Surrogate-model predictions

ML-estimated r2SCAN+rVV10 gives orthorhombic TiSi(210) on top of tetragonal Mo5Si3(100) a W_sep of 3.92 J m-2.